Surrogate-model predictions

At the surrogate HSE06 level, the As_O-O_i pair in monoclinic HfO2 shows a binding energy with the Fermi level at mid-gap of 2.05 eV.
According to ML-estimated HSE06, a complex of a single H interstitial and Sc substituting for Si at nearest-neighbour separation in 4H-SiC has a binding energy (positive if they attract) (between neutral defects) of 3.55 eV.
According to estimated HSE06, the Ge_Al substitutional defect as a nearest neighbour of Te on the O sublattice in sapphire (Al2O3) has an energy gain upon Ge_Al(-1) + Te_O(0) → Ge_Al–Te_O(-1) of 0.85 eV.